Predictions of a model fitted to DFT for real and hypothetical materials (not first-principles results):

At the ML-r2SCAN level, CuMnNbS4 [Imm2] shows an unscreened plasma frequency of 1.66 eV. According to ML-r²SCAN+rVV10, BaSc5CoBi8 [P4mm] has an unscreened plasma frequency of 3.94 eV. According to ML-r²SCAN with HSE06 band edges, the AlGaN2(0001)–ScPd interface (remark: this method failed a lab check) has an n-type SBH of 1.54 eV. According to ML-HSE06 with spin–orbit coupling, the Ga0.8125In0.1875N–Ga0.3125Al0.6875N heterointerface, (0001) orientation, at the in-plane lattice constant of In0.3125Al0.6875N (remark: this method failed a lab check) has a VBO (first layer − the second layer) of 0.46 eV. According to ML-r²SCAN+D3, a-Ga15Ge19S40Si26 (remark: a learned potential made the glass) has an estimated Eg (without band tails) of 1.66 eV. According to ML-HSE06, the (101) surface of ZrAs2O7 [P21] (from the bulk band edges) has an ionization potential of 10.13 eV. According to ML-r²SCAN+rVV10, CuInSe2(101) grown on Ba2PbO4(001) (remark: this method failed a lab check) has a work of interfacial separation of 0.71 J/m². According to ML-r²SCAN+rVV10, a-As25Sb9Se23Zn43 (remark: a learned potential made the glass) has a formation energy relative to the pure elements of -0.36 eV per atom. At the ML-r²SCAN+rVV10 with HSE06 band edges level, MgCO3(10−14) with a Pt3Sn(111) overlayer shows an n-type SBH of 3.33 eV. According to an ML model of a learned potential, a-SiScTaOxNy (Si:Sc:Ta = 82:11:7, O:N = 73:27) has a specific mass of 3.04 g/cm³. At the ML-r²SCAN+U+rVV10 level, RbCs2YBr6 [R-3] shows a mh of 5.0 m0. According to an ML model of a dielectric-dependent hybrid with spin–orbit coupling, the KNbO3–SrHfO3 heterointerface, (001) orientation, at the in-plane lattice constant of SrTiO3 (remark: this method failed a lab check) has a CBO (second layer − the first layer) of 3.11 eV.